{"compound": "Ta(110) coating on La₂SiO₅(100)", "method": "ML-r2SCAN+rVV10 with HSE06 band edges", "n-type barrier height [eV]": 1.8}
{"compound": "NiAl(110) on CeO2(110) (fluorite structure)", "method": "ML-r2SCAN+rVV10 with HSE06 band edges", "n-type barrier height [eV]": 0.7}
{"compound": "Cu(001) coating on MgSiN₂(100)", "method": "ML-r2SCAN+rVV10 with HSE06 band edges", "n-type barrier height [eV]": 3.3}
{"compound": "Cu(111) on SiO2(001) (α-cristobalite structure)", "method": "ML-r2SCAN+rVV10 with HSE06 band edges", "n-type barrier height [eV]": 3.4}
{"compound": "Pb(111) coating on bixbyite-structured In₂O₃(110)", "method": "ML-r2SCAN+rVV10 with HSE06 band edges", "n-type barrier height [eV]": -0.2}
{"compound": "Cu(001) coating on CaF₂(110)", "method": "ML-r2SCAN+rVV10 with HSE06 band edges", "n-type barrier height [eV]": 4.2}
{"compound": "Pt3Sn(111) on Ta3N5(110) (pseudobrookite structure)", "method": "ML-r2SCAN+rVV10 with HSE06 band edges", "n-type barrier height [eV]": 0.7}
{"compound": "Pd(001) on LiCl(110) (rock salt structure)", "method": "ML-r2SCAN+rVV10 with HSE06 band edges", "n-type barrier height [eV]": 4.1}